Calculated results with some random noise added

approximate HSE06 predicts that the Ge_Ga-H_i pair in wurtzite GaN (P63mc) has a binding energy (positive if they attract) (Fermi level at the conduction band's bottom) of 0.38 eV.
approximate HSE06 gives the Si monovacancy as a nearest neighbour of the As-on-Si substitution in 4H-SiC (P63mc) (remark: As_Si–v_Si(0) can rearrange into a lower defect; As_Si–v_Si can rearrange into a lower defect) a transition level below conduction band (0/-1) of 1.44 eV.
approximate r2SCAN predicts that the +3 state of P_i in rutile SnO2 (remark: At the lowest form or the saddle a carrier is only weakly bound, and spreads over much of the supercell) has an energy barrier for diffusion (excluding formation) (along [0 0 1]) of 2.08 eV.
approximate HSE06 predicts that Ca on the La sublattice next to an interstitial H atom in rhombohedral LaAlO3 has a charge-conserving binding energy for Ca_La(-1) + H_i(-1) → Ca_La–H_i(-2) of 0.35 eV.
approximate HSE06 gives Ga on Zn's site next to Li on Zn's site in InGaZnO4 (P2/m) (an ordered alloy) a pair binding energy for a Fermi level at the conduction band's bottom of 0.3 eV.
approximate HSE06 gives the nearest-neighbour configuration of Ga on the Si sublattice and substitutional Ga on the Si site in quartz (SiO2) (P3221) (remark: the host may rearrange around Ga_Si–Ga_Si(+1)) a stabilization energy of the pair in Ga_Si(0) + Ga_Si(+1) → Ga_Si–Ga_Si(+1) of 0.97 eV.
approximate HSE06 gives C on O's site next to C on O's site in polar orthorhombic HfO2 (remark: the host may rearrange around C_O–C_O(+8); C_O–C_O(+8) may not be converged; the host may rearrange around C_O(+4); a level of C_O–C_O may be missing) a reaction energy gain for C_O(+4) + C_O(+4) → C_O–C_O(+8) of -0.9 eV.
approximate r2SCAN predicts that Mn interstitial [0] in Si3N4 (P63/m) (β-phase, unpaired electrons: 3) has a migration energy (along [0 0 1]) of 0.6 eV.
approximate HSE06 gives a complex of nitrogen replacing an oxygen atom and a vacancy on the oxygen site in β-Ga2O3 a stabilization energy of the pair in N_O(+1) + v_O(+2) → N_O–v_O(+3) of -0.31 eV.
approximate HSE06 predicts that tin at a carbon site beside silicon in place of one carbon atom in diamond has a thermodynamic +2/+1 level above the valence band of 0.69 eV.
approximate HSE06 gives diffusing Cr interstitials with charge +3 in ZrSiO4 (zircon-type, unpaired electrons: 3) a hopping barrier for long-range diffusion (along [0 0 1]) of 1.6 eV.
approximate r2SCAN predicts that O hopping via vacancies in Ge (Fd-3m) (diamond-cubic, on Ge's site, paired with a vacancy of Ge, charge 0) (remark: At the lowest form or the saddle a carrier is only weakly bound, and spreads over much of the supercell) has a migration barrier (in all three dimensions) of 1.56 eV.